Estimated by a model fitted to DFT

When I4/m Hf5Te4(110) on Pm-3m YAg(110) is calculated with ML-estimated r²SCAN+rVV10, the work of separation is 1.55 J/m². When R-3m KPrTe2(0001)/R-3c alumina(0001) is calculated with ML-estimated r²SCAN+rVV10, the work of separation is 0.82 J/m². When Pnnm iron diarsenide (001)/P6_3/mmc MgMoN2(10-10) is calculated with ML-estimated r²SCAN+rVV10, the work of separation is 2.07 J/m². When Pnma Pt3Ge2(100)/C2/c gadolinium niobate (010) is calculated with ML-estimated r²SCAN+rVV10 (remark: this method failed a lab check: work of separation), the work of separation is 0.88 J/m².